Predictions of a model fitted to DFT for known or invented materials (not calculations).

compound, symmetry, system, functional, remark, result
Ni-Pd-Bi-La compound NiPd6Bi4La4, "P3m1, No. 156", (10-12) face, ML-RPBE, -, ΔE_ads(OH) at the RPBE level -1.10 eV
PdSeO3, C2/m, -, ML-r2SCAN meta-GGA, -, "isotropic average of the lattice thermal conductivity tensor at room temperature without isotopic disorder (phonon Boltzmann equation, r2SCAN meta-GGA) 4.4 W/mK"
rhombohedral double perovskite Ba2BiSbO6, -, C incorporated on the O sublattice (C_O), ML-HSE06 hybrid DFT, further charges may be stable, acceptor ionization energy (-/0) 1.48 eV
Na2TcBr6 (sodium technetium bromide), "P42/mnm, No. 136", -, ML-r²SCAN+rVV10, -, E_form -1.12 eV atom⁻¹
La36Mn5AsO72, "P-1, No. 2", -, ML-HSE06 hybrid DFT, -, estimated VBM–CBM gap 1.20 eV
Mg-Ni-Co compound MgNi4Co, "F-43m, No. 216", (110) face, ML-r2SCAN meta-GGA, -, E_vac − E_F 4.22 eV
hafnium lanthanum silicon oxide glass (Hf0.76La0.16Si0.08O1.92), -, -, ML-r²SCAN+rVV10, a learned potential made the glass, density (d) 8.35 g/cm³
2L-PdS2, -, -, ML-r²SCAN+rVV10, this method failed a lab check, interlayer separation energy 0.400 J/m^2
amorphous Ti72Sb28 oxide, -, -, an ML model of a learned potential, -, mass per unit volume 4.38 g/cm³
zirconium lead oxide glass (Zr0.85Pb0.15O1.85), -, -, ML-r²SCAN+rVV10, a learned potential made the glass, energy of formation -3.41 eV atom⁻¹
Ag3Sn2Si3P6, "I-43m, No. 217", S incorporated on the P sublattice (S_P), ML-r²SCAN with HSE06 band edges, further charges may be stable, acceptor ionization energy (-/0) 0.37 eV
amorphous Ga53In26Sn21 oxide, -, -, ML-r²SCAN+rVV10, a learned potential made the glass, tensile modulus 120 GPa
In0.1875Ga0.8125N/In0.125Al0.875N on GaN(0001), -, -, ML-HSE06 + spin-orbit coupling, this method failed a lab check, CBO (In0.125Al0.875N − In0.1875Ga0.8125N) 1.18 eV
ZrC/ZnS(110) Schottky contact, -, -, ML-r2SCAN meta-GGA, -, interfacial energy 0.02 J/m^2
ZnGeN2, Pna21, Nb on Zn's site, ML-HSE06 hybrid DFT, further charges may be stable, acceptor ionization energy (-/0) 3.46 eV
Na5TaWSe8 (sodium tantalum tungsten selenide), "P-4, No. 81", vacant Se site (Va_Se), ML-DD-RSH-CAM, further charges may be stable, acceptor ionization energy (-/0) 2.84 eV
Zr4FeRu5, P4/mmm, -, ML-r2SCAN meta-GGA, -, E_form -0.58 eV atom⁻¹
I23 Bi12GeO20(110) on P63/mmc MoSe2(0001), -, -, ML-r²SCAN+rVV10 with HSE06 band edges, -, VBO (Bi12GeO20 − MoSe2) -0.85 eV
Au(001) on TiO2-ended SrTiO3(001) (cubic perovskite structure), -, -, ML-r²SCAN+rVV10 with HSE06 band edges, -, n-SBH 0.68 eV
Ba2Nb3Cr3In2O17, "P-1, No. 2", -, ML-r2SCAN meta-GGA, -, B_0 151 GPa
ErRu2Si2 (erbium ruthenium silicide), "I4/mmm, No. 139", -, ML-r2SCAN meta-GGA, -, E_form -0.98 eV atom⁻¹
trigonal CaMg2Bi2(0001)/tetragonal TaAs(001), -, -, ML-r²SCAN+rVV10, this method failed a lab check, work of interfacial separation 2.36 J/m^2
Ta-Mn-Al compound Ta6MnAl6, "R-3m, No. 166", -, ML-r2SCAN meta-GGA, -, B_0 173 GPa
cubic KCl(110) on top of cubic BaSnO3(110), -, -, ML-r²SCAN+rVV10 with HSE06 band edges, -, VBO (KCl − BaSnO3) -0.83 eV
zircon-type TaBO4(100)/tetragonal CuAlS2(103), -, -, ML-r²SCAN+rVV10, this method failed a lab check, work of interfacial separation 1.25 J/m^2
Pd host with Tl solute at T = 600 K, -, -, ML-r2SCAN meta-GGA, -, ΔG_seg at grain boundaries -0.27 eV
K8GdSn2Cl15 (potassium gadolinium tin chloride), "P1, No. 1", (110) face, ML-r2SCAN meta-GGA, -, surface energy per unit area 0.17 J/m^2
junction between β-AlxIn1−xGaO3 (x = 0.75) and β-(AlxGa1−x)2O3 (x = 0.625) grown on β-Al0.25Ga1.75O3(−201), -, -, an ML model of a dielectric-dependent hybrid + spin-orbit coupling, this method failed a lab check, VBO (β-Al0.75In0.25GaO3 − β-Al1.25Ga0.75O3) 0.36 eV
"Te-Se-As glass (39 at.% Se and 9 at.% As, balance Te)", -, -, ML-r²SCAN with HSE06's shift, a learned potential made the glass; this method failed a lab check, estimated Tauc gap 0.72 eV
Ga5C3N, P63mc, "Ga migration by the vacancy mechanism, charge: 3, path: the easiest", ML-r²SCAN on a learned potential's paths, -, migration barrier 1.40 eV
Sr-Ni-Ga compound SrNi5Ga3, "Cmcm, No. 63", -, ML-r2SCAN meta-GGA, -, E_form -0.35 eV atom⁻¹
Al2CS, "P-4m2, No. 115", P incorporated on the S sublattice (P_S), ML-HSE06 hybrid DFT, further charges may be stable, transition level ε(0/+) measured from the VBM 0.27 eV